{"formula": "CdSe/Cd0.4375Mg0.5625Te heterojunction, (001) orientation, at the in-plane lattice constant of CdTe", "xc": "ML-HSE06+SOC", "remark": "this method failed a lab check", "VBO (first layer − the second layer) [eV]": -0.10}
{"formula": "cubic Sc3HfN4", "sg": "Pm-3m", "xc": "ML-r2SCAN", "ρ(300 K) [μΩ cm]": 10.8}
{"formula": "amorphous Ga0.55Se0.45", "xc": "ML-r2SCAN+rVV10", "remark": "a learned potential made the glass", "density [g/cm^3]": 4.97}
{"formula": "ZrCrGa", "sg": "Pnma", "xc": "ML-r2SCAN", "remark": "without LO-TO splitting", "maximum zone-center phonon frequency (no LO-TO splitting) [1/cm]": 267}